formula & space group & system & theory & remark & result \\
\hline
Ag2MgSiTe4 & I-42m & O on Te's site & an ML model of the study of a defect (r2SCAN+rVV10, against HSE06's band edges) & further charges may be stable & defect formation energy at mid-gap under the most favorable growth conditions 2.44 eV \\
tetragonal Hf3TiO8 & I-42m & V_Hf defect, in the growth that favours it most & ML-r2SCAN with HSE06 band edges & further charges may be stable & E_form (EF at midgap) 2.27 eV \\
Be2TeSiAs4 & I-4 & Si on Te's site, in the growth that favours it most & ML-r2SCAN with HSE06 band edges & further charges may be stable & E_form (EF at midgap) 1.43 eV \\
monoclinic CaTi5O11 & P21/c & Ti_i defect, in the growth that favours it most & ML-r2SCAN with HSE06 band edges & further charges may be stable & E_form (EF at midgap) -2.72 eV \\
orthorhombic Ba9Bi2Te6 & Cmcm & H_i defect & an ML model of the study of a defect (r2SCAN+rVV10, against HSE06's band edges) & further charges may be stable & defect formation energy at mid-gap under the most favorable growth conditions 0.96 eV \\
Sr2Zn2As3 & C2/m & Se on As's site, in the growth that favours it most & ML-r2SCAN with HSE06 band edges & further charges may be stable & E_form (EF at midgap) 1.34 eV \\
cubic Mg3HgSe4 & P-43m & Tl_Hg defect & an ML model of the study of a defect (r2SCAN+rVV10, against HSE06's band edges) & further charges may be stable & defect formation energy at mid-gap under the most favorable growth conditions 0.19 eV \\
TeO2 & Pbca & Cl on O's site, in the growth that favours it most & ML-r2SCAN+rVV10 with HSE06 band edges & further charges may be stable & E_form (EF at midgap) 1.18 eV \\
rhombohedral CaMg3(CO3)4 & R32 & Y_Ca defect, in the growth that favours it most & ML-r2SCAN with HSE06 band edges & further charges may be stable & E_form (EF at midgap) 0.61 eV \\
monoclinic Mg2Sc3ZrON5 & Pm & Sn_Mg defect, in the growth that favours it most & ML-r2SCAN with HSE06 band edges & further charges may be stable & E_form (EF at midgap) 1.06 eV \\
MgF2 & P42/mnm & O on F's site, in the growth that favours it most & ML-r2SCAN with HSE06 band edges & further charges may be stable & E_form (EF at midgap) 1.65 eV \\
MgHg2CdS4 & I-42m & Mg vacancy, in the growth that favours it most & ML-r2SCAN+rVV10 with HSE06 band edges & further charges may be stable & E_form (EF at midgap) 1.80 eV \\
cubic Zn4TeSe3 & P-43m & Al_Zn defect, in the growth that favours it most & ML-r2SCAN+rVV10 with HSE06 band edges & further charges may be stable & E_form (EF at midgap) -0.09 eV \\
monoclinic GeNbSbO5 & P21/c & Te_Sb defect, in the growth that favours it most & ML-r2SCAN+rVV10 with HSE06 band edges & further charges may be stable & E_form (EF at midgap) 0.74 eV \\
monoclinic CsCuHgSiO4 & P2/m & Cr_Cu defect & an ML model of the study of a defect (r2SCAN, against HSE06's band edges) & further charges may be stable & defect formation energy at mid-gap under the most favorable growth conditions 3.61 eV \\
orthorhombic copper antimony diselenide (CuSbSe2) & Pnma & Br_Se defect, in the growth that favours it most & ML-r2SCAN+rVV10 with HSE06 band edges & further charges may be stable & E_form (EF at midgap) 0.81 eV \\
monoclinic Sn2SiS4 & P21 & S_i defect, in the growth that favours it most & ML-r2SCAN+rVV10 with HSE06 band edges & further charges may be stable & E_form (EF at midgap) 1.11 eV \\
monoclinic Ag2GeTe3 & Cc & V_Ag defect, in the growth that favours it most & ML-r2SCAN with HSE06 band edges & further charges may be stable & E_form (EF at midgap) 0.18 eV \\
cubic germanium disulfide (GeS2) & I213 & O_S defect & an ML model of the study of a defect (r2SCAN+rVV10, against HSE06's band edges) & further charges may be stable & defect formation energy at mid-gap under the most favorable growth conditions 0.44 eV \\
MgSiO3 & C2/c & Cl on O's site, in the growth that favours it most & ML-r2SCAN with HSE06 band edges & further charges may be stable & E_form (EF at midgap) 1.87 eV \\
cubic Ca2InNbO6 & Fm-3m & Nb_In defect, in the growth that favours it most & ML-r2SCAN with HSE06 band edges & further charges may be stable & E_form (EF at midgap) -1.37 eV \\
Fe16Al4Ge3O32 & P1 & Si on Al's site, in the growth that favours it most & ML-r2SCAN with HSE06 band edges & further charges may be stable & E_form (EF at midgap) 0.93 eV \\
monoclinic LiBaScSi2O7 & P21/c & Zr_Sc defect, in the growth that favours it most & ML-r2SCAN with HSE06 band edges & further charges may be stable & E_form (EF at midgap) -0.83 eV \\
monoclinic Mg3Al2N4 & C2/c & V_N defect, in the growth that favours it most & ML-r2SCAN with HSE06 band edges & further charges may be stable & E_form (EF at midgap) 1.24 eV \\
ZnInGaO₄ & Cmcm, No. 63 & samarium-on-indium substitution, in the growth that favours it most & ML-r2SCAN with HSE06 band edges & further charges may be stable & E_form (EF at midgap) 0.68 eV \\
orthorhombic Cd2ZnTe2Se & Cmc21 & H_i defect, in the growth that favours it most & ML-r2SCAN+rVV10 with HSE06 band edges & further charges may be stable & E_form (EF at midgap) 1.88 eV \\
trigonal SrSi4O9 & P321 & V_Sr defect, in the growth that favours it most & ML-r2SCAN with HSE06 band edges & further charges may be stable & E_form (EF at midgap) 1.24 eV \\
La3CuGeSe7 & P63 & Cl on Se's site, in the growth that favours it most & ML-r2SCAN+rVV10 with HSE06 band edges & further charges may be stable & E_form (EF at midgap) 0.87 eV \\
hexagonal Mg3B6C8 & P63 & Cd_B defect, in the growth that favours it most & ML-r2SCAN with HSE06 band edges & further charges may be stable & E_form (EF at midgap) 5.11 eV \\
triclinic RbZn2(HPO4)(PO4) & P-1 & Br_O defect, in the growth that favours it most & ML-r2SCAN with HSE06 band edges & further charges may be stable & E_form (EF at midgap) 2.20 eV \\
Cu2MgSnSe4 & Pmn21 & Mg on Cu's site, in the growth that favours it most & ML-r2SCAN with HSE06 band edges & further charges may be stable & E_form (EF at midgap) 0.34 eV \\
K3DyAs2S8 & C2/c & interstitial H & an ML model of the study of a defect (r2SCAN+rVV10, against HSE06's band edges) & further charges may be stable & defect formation energy at mid-gap under the most favorable growth conditions 1.19 eV \\